Estimates for ideal, clean interfaces

{"formula": "P-6m2 WN(0001) on I41md NbP(103)", "xc": "estimated r2SCAN+rVV10", "W_sep [J m⁻²]": 4.56}
{"formula": "Fm-3m Ac(111) on P63/m Nb3Te4(10-10)", "xc": "estimated r2SCAN+rVV10", "W_sep [J m⁻²]": 1.58}
{"formula": "trigonal titanium diselenide (0001) on top of orthorhombic potassium aurate (011)", "xc": "estimated r2SCAN+rVV10", "remark": "this method failed a lab check: work of separation", "W_sep [J m⁻²]": 0.39}
{"formula": "monoclinic zirconium tritelluride (10-1) on top of rhombohedral strontium cyanamide (01-12)", "xc": "estimated r2SCAN+rVV10", "remark": "this method failed a lab check: work of separation", "W_sep [J m⁻²]": 0.5}
{"formula": "tetragonal hafnium dihydride (101) on top of tetragonal niobium phosphide (001)", "xc": "estimated r2SCAN+rVV10", "W_sep [J m⁻²]": 3.15}
{"formula": "Ta(110) on WSi2(001) (molybdenum disilicide structure)", "xc": "estimated r2SCAN+rVV10", "remark": "this method has passed no lab check, and failed one on pairs that react", "W_sep [J m⁻²]": 4.6}
{"formula": "cubic Co2MnSi(110) on top of cubic gallium arsenide (110)", "xc": "estimated r2SCAN+rVV10", "remark": "this method failed a lab check: work of separation", "W_sep [J m⁻²]": 2.21}
{"formula": "orthorhombic zinc chloride (100) on top of orthorhombic copper antimony disulfide (001)", "xc": "estimated r2SCAN+rVV10", "W_sep [J m⁻²]": 0.67}
{"formula": "Fm-3m Pt(111) on Pnma Fe3C(010)", "xc": "estimated r2SCAN+rVV10", "W_sep [J m⁻²]": 5.36}
{"formula": "hexagonal chromium aluminum carbide (0001) on top of orthorhombic scandium(III) sulfide (001)", "xc": "estimated r2SCAN+rVV10", "remark": "this method failed a lab check: work of separation", "W_sep [J m⁻²]": 1.94}
{"formula": "P212121 BaSiO3(001) on Pnnm RuAs2(010)", "xc": "estimated r2SCAN+rVV10", "W_sep [J m⁻²]": 0.48}
{"formula": "Pt(111) on V-ended V3Si(001) (A15 structure)", "xc": "estimated r2SCAN+rVV10", "remark": "this method has passed no lab check, and failed one on pairs that react", "W_sep [J m⁻²]": 5.05}
{"formula": "trigonal hafnium diselenide (0001) on top of tetragonal rubidium azide (001)", "xc": "estimated r2SCAN+rVV10", "W_sep [J m⁻²]": 0.21}
{"formula": "R-3m Sb(0001) on Fm-3m RbI(110)", "xc": "estimated r2SCAN+rVV10", "remark": "this method failed a lab check: work of separation", "W_sep [J m⁻²]": 0.2}
{"formula": "Pnnm Pd2B(010) on C2/m Nb6C5(11-1)", "xc": "estimated r2SCAN+rVV10", "W_sep [J m⁻²]": 2.89}
{"formula": "cubic SrPd2(100) on top of orthorhombic V3B4(001)", "xc": "estimated r2SCAN+rVV10", "W_sep [J m⁻²]": 2.99}
{"formula": "rhombohedral nickel subsulfide (10-11) on top of trigonal silicon nitride (10-10)", "xc": "estimated r2SCAN+rVV10", "remark": "this method failed a lab check: work of separation", "W_sep [J m⁻²]": 1.33}
{"formula": "Pm-3m YPt3(100) on Fm-3m Rh2P(111)", "xc": "estimated r2SCAN+rVV10", "W_sep [J m⁻²]": 3.17}
{"formula": "iridium(111) on corundum-type gallium oxide (11−20)", "xc": "estimated r2SCAN+rVV10", "remark": "this method failed a lab check: a work of adhesion's change between two substrates", "W_sep [J m⁻²]": 1.85}
{"formula": "Pnnm PtGe2(010) on Pm-3m ScPd3(110)", "xc": "estimated r2SCAN+rVV10", "W_sep [J m⁻²]": 3.19}
{"formula": "lanthanum(111) on C-terminated Ti3AlC(111)", "xc": "estimated r2SCAN+rVV10", "remark": "this method has passed no lab check, and failed one on pairs that react", "W_sep [J m⁻²]": 3.03}
{"formula": "cubic LuMg(100) on top of tetragonal titanium trialuminide (101)", "xc": "estimated r2SCAN+rVV10", "W_sep [J m⁻²]": 2.98}
{"formula": "Pm-3m VTc(110) on Fd-3m C(111)", "xc": "estimated r2SCAN+rVV10", "remark": "this method failed a lab check: work of separation", "W_sep [J m⁻²]": 5.7}
{"formula": "cerium(001) on YB-terminated yttrium diboride (11−21)", "xc": "estimated r2SCAN+rVV10", "remark": "this method has passed no lab check, and failed one on pairs that react", "W_sep [J m⁻²]": 2.57}
{"formula": "hexagonal nickel antimonide (10-11) on top of hexagonal dysprosium(10-11)", "xc": "estimated r2SCAN+rVV10", "W_sep [J m⁻²]": 3.15}
{"formula": "trigonal dititanium oxide (0001) on top of hexagonal Pt2B(0001)", "xc": "estimated r2SCAN+rVV10", "W_sep [J m⁻²]": 6.01}
{"formula": "Fm-3m AcH2(111) on P63/mmc Ti(10-10)", "xc": "estimated r2SCAN+rVV10", "W_sep [J m⁻²]": 2.13}
{"formula": "P42/nmc Nb4O5(100) on P6/mmm ScB2(10-11)", "xc": "estimated r2SCAN+rVV10", "W_sep [J m⁻²]": 3.03}
{"formula": "cubic aluminum phosphide (110) on top of monoclinic lanthanum tantalate (100)", "xc": "estimated r2SCAN+rVV10", "W_sep [J m⁻²]": 1.35}
{"formula": "I4/mmm WSi2(001) on Pnnm PtO2(010)", "xc": "estimated r2SCAN+rVV10", "remark": "this method failed a lab check: work of separation", "W_sep [J m⁻²]": 3.81}
{"formula": "tetragonal niobium phosphide (001) on top of hexagonal LaZn5(10-10)", "xc": "estimated r2SCAN+rVV10", "W_sep [J m⁻²]": 3.3}
{"formula": "La(001) on LaAlO3(11−20) (rhombohedral perovskite structure)", "xc": "estimated r2SCAN+rVV10", "remark": "this method failed a lab check: a work of adhesion's change between two substrates", "W_sep [J m⁻²]": 1.43}